Estimates for ideal, clean interfaces

[ML-r²SCAN+rVV10] V₃Ge (110) with a V₃B₂ (110) overlayer: W_sep = 6.44 J/m²
[ML-r²SCAN+rVV10] Im-3m W(110) on Fm-3m BaF2(110) (remark: this method failed a lab check: work of separation): W_sep = 0.6 J/m²
[ML-r²SCAN+rVV10] TiGa₃ (001) with a Gd₂BiO₂ (101) overlayer: W_sep = 1.71 J/m²
[ML-r²SCAN+rVV10] Ti₃AlC (100) with a TmMg (100) overlayer: W_sep = 2.64 J/m²
[ML-r²SCAN+rVV10] Ti₄O₅ (100) with a NbO (100) overlayer: W_sep = 3.19 J/m²
[ML-r²SCAN+rVV10] InP (111)A with a Cr₂AlC (0001) overlayer (remark: this method failed a lab check: work of separation): W_sep = 3.32 J/m²
[ML-r²SCAN+rVV10] C2/m Nb2Se(001) on I-42m Zr3GeO8(001) (remark: this method failed a lab check: work of separation): W_sep = 1.11 J/m²
[ML-r²SCAN+rVV10] LaCrO₃ (001) with a cubic La (100) overlayer (remark: this method failed a lab check: work of separation): W_sep = 2.64 J/m²
[ML-r²SCAN+rVV10] Pd₃Sn (111) with a SrMg (111) overlayer: W_sep = 2.5 J/m²
[ML-r²SCAN+rVV10] HfSiO₄ (110) with a BaNb₇O₉ (001) overlayer (remark: this method failed a lab check: work of separation): W_sep = 0.93 J/m²
[ML-r²SCAN+rVV10] GaSb (111)B with a hexagonal Co (0001) overlayer (remark: this method failed a lab check: work of separation): W_sep = 2.4 J/m²
[ML-r²SCAN+rVV10] I4/mmm TiGa3(112) on Pbam Ru5Si3(010): W_sep = 3.65 J/m²